# Approximate values from a learned model (not calculations)

ML-PBEsol+U predicts that Ca5MnF12 [#12] has a high-frequency dielectric constant of 2.3.